Task: estimate the ML-r2SCAN result for SrCu2Zn [R-3m].
Answer: solar absorptance of an opaque sample 28.8 %

Q: What does ML-r2SCAN give for Cr$_{5}$Co$_{3}$B$_{12}$Ir$_{10}$ [C2/m]?
A: The solar absorptance of an opaque sample is 42.2 %.

Task: estimate the ML-r2SCAN result for La$_{4}$Sb$_{10}$P$_{10}$IrRh [C2/m].
Answer: solar absorptance of an opaque sample 50.6 %

Task: estimate the ML-r2SCAN result for ZnAu$_{4}$In [Cmmm].
Answer: solar absorptance of an opaque sample 20.5 %

Q: What does ML-r2SCAN give for SrSc2Mg9 [R-3m]?
A: The solar absorptance of an opaque sample is 32.0 %.

Task: estimate the ML-r2SCAN result for NbPt$_{3}$ [Imma].
Answer: solar absorptance of an opaque sample 40.7 %

Q: What does ML-r2SCAN give for Hf$_{2}$RuSi$_{2}$ [Immm]?
A: The solar absorptance of an opaque sample is 46.3 %.

Q: What does ML-r2SCAN give for DyPdAs [P6$_{3}$/mcm]?
A: The solar absorptance of an opaque sample is 53.9 %.

Task: estimate the ML-r2SCAN result for Ta3Ti3Nb2Mo30 [P-31m].
Answer: solar absorptance of an opaque sample 34.0 %

Task: estimate the ML-r2SCAN result for Ga5Fe8Sn5 [Pmm2].
Answer: solar absorptance of an opaque sample 42.6 %

Task: estimate the ML-r2SCAN result for La$_{2}$Zn$_{5}$InFe$_{8}$Pt$_{4}$ [P4/mmm].
Answer: solar absorptance of an opaque sample 37.6 %

Q: What does ML-r²SCAN+rVV10 give for As$_{3}$Te$_{2}$Se$_{2}$ [P2$_{1}$/m]?
A: The solar absorptance of an opaque sample is 39.9 %.

Q: What does ML-r2SCAN give for ScTiInPd$_{4}$Au [Cm]?
A: The solar absorptance of an opaque sample is 44.9 %.

Task: estimate the ML-r2SCAN result for V6MnAu [Pm-3].
Answer: solar absorptance of an opaque sample 33.3 %

Task: estimate the ML-r2SCAN result for Ti3PdC [Cmcm].
Answer: solar absorptance of an opaque sample 43.1 %

Q: What does ML-r2SCAN give for Ba$_{2}$Al$_{3}$In [R$\bar{3}$m]?
A: The solar absorptance of an opaque sample is 36.4 %.

Task: estimate the ML-r2SCAN result for La$_{6}$Al$_{4}$Si$_{2}$Ru [Pm].
Answer: solar absorptance of an opaque sample 45.8 %

Q: What does ML-r2SCAN give for YCa$_{2}$Ga$_{8}$ [C2/m]?
A: The solar absorptance of an opaque sample is 40.1 %.

Task: estimate the ML-r2SCAN result for NaHf$_{3}$N$_{2}$O$_{2}$ [R$\bar{3}$m].
Answer: solar absorptance of an opaque sample 35.9 %

Q: What does ML-r2SCAN give for ScRh4In6 [I-42m]?
A: The solar absorptance of an opaque sample is 41.7 %.

Q: What does ML-r²SCAN+rVV10 give for Y3InFe2Po3Te3 [P-3m1]?
A: The solar absorptance of an opaque sample is 64.3 %.

Q: What does ML-r2SCAN give for FeNi5Cu4 [P4/mmm]?
A: The solar absorptance of an opaque sample is 30.7 %.

Task: estimate the ML-r2SCAN result for Ca2Ni3Ir [R-3m].
Answer: solar absorptance of an opaque sample 36.9 %

Task: estimate the ML-r2SCAN result for Ba$_{5}$Ca [Cmmm].
Answer: solar absorptance of an opaque sample 37.7 %

Task: estimate the ML-r2SCAN result for Ca2Rh2As [C2/c].
Answer: solar absorptance of an opaque sample 48.4 %

Q: What does ML-r2SCAN give for HfTiN [Imma]?
A: The solar absorptance of an opaque sample is 47.1 %.

Task: estimate the ML-r2SCAN result for Y8Mg [Fmmm].
Answer: solar absorptance of an opaque sample 41.7 %

Q: What does ML-r2SCAN give for LaPdSn$_{3}$ [I4mm]?
A: The solar absorptance of an opaque sample is 38.1 %.

Q: What does ML-r2SCAN give for Y8PtAg2 [C2/m]?
A: The solar absorptance of an opaque sample is 44.2 %.

Task: estimate the ML-r2SCAN result for Sr$_{4}$InSi$_{3}$ [Pmm2].
Answer: solar absorptance of an opaque sample 60.7 %

Q: What does ML-r²SCAN+rVV10 give for YSnSe [I4/mmm]?
A: The solar absorptance of an opaque sample is 46.9 %.

Q: What does ML-r2SCAN give for Ta$_{3}$MoAs [Cmcm]?
A: The solar absorptance of an opaque sample is 40.3 %.